Estimates from a network trained on simulations for possibly hypothetical materials (not first-principles results)

ML-r²SCAN+rVV10 gives Al3Cd2HgTe8 in Cc a mh* of 1.33 m0. ML-r²SCAN predicts that Na₄InIr₃S₈ in R-3m has a mh* of 1.40 m0. ML-r²SCAN gives Sr₉Re₄Se₆I₆O₃₂ in C2/c a mh* of 10.1 m0. ML-r²SCAN predicts that SrCa₂O₃ in Immm has a mh* of 1.32 m0. ML-r²SCAN gives sodium tetrasulfide in Pa-3 a mh* of 5.0 m0. ML-r²SCAN gives RbCs₂Ag₃P₂ in R-3m a mh* of 1.01 m0. ML-r²SCAN+rVV10 gives FrLi₂P in Pmmn a mh* of 0.64 m0. ML-HSE06 with spin-orbit coupling where it matters, averaged at 300 K, over all directions predicts that Cu₅ScS₄ in Immm has a HSE06 mean hole effective mass mh* of 0.53 m0. ML-r²SCAN gives osmium sesquisilicide in P-4c2 a mh* of 0.50 m0. ML-r²SCAN+rVV10 gives K₂CeBiSe₄ in P3m1 a mh* of 27.8 m0. ML-r²SCAN+U+rVV10 gives GeV₂I₆ in C2/m a mh* of 2.60 m0. ML-r²SCAN predicts that ZnGaPS in Pmn2₁ has a mh* of 0.51 m0. ML-r²SCAN gives Rb2SiAs2 in Ibam a mh* of 0.94 m0. ML-r²SCAN+rVV10 predicts that MnGaF5 in C2/c has a mh* of 10.7 m0. ML-r²SCAN+U predicts that HgGeF₄ in C2/c has a mh* of 1.40 m0. ML-r²SCAN gives Ba₃Sr₃Bi₂Cl₆O₆ in P-1 a mh* of 10.6 m0.